Estimates, from a fitted model

Columns: ML-estimated band gap E_g [eV]; ML-estimated heat of formation [eV/atom]; ML-estimated total thermal conductivity [W/(m K)]; ML-estimated Debye temperature θ_D [kelvin]
ScMnVNi2Sb4, 0.05, -0.46, 3.37, 280
ZnO0.88S0.12, 2.90, -1.71, 10.6, 410
Tl0.21Sb1.79Te3, 0.30, -0.14, 0.88, 160
KCu0.02Zn1.98BBr2O3, 5.86, -1.98, 2.07, 220
GdGa2Bi2ClO7, 3.24, -2.11, 1.24, 290
Sr3NiSb2O9, 3.53, -2.39, 2.70, 410
Ni0.1Co0.9Si3P3, 1.40, -0.39, 10.1, 620
RhBr3, 1.50, -0.59, 1.96, 160
Al3Cd4LuO10, 3.62, -2.52, 3.18, 400
HfPd6Br6, 1.56, -0.73, 1.83, 160
InP0.96Sb0.04, 1.25, -0.34, 22.8, 300
KDySe4, 1.68, -1.32, 1.21, 210
Al2GeSe4, 2.19, -0.83, 1.42, 230
GaBN2, 4.84, -0.90, 31.3, 860
K2AgTaTe4, 1.53, -0.66, 0.66, 110
ScBr3, 3.95, -1.99, 1.70, 170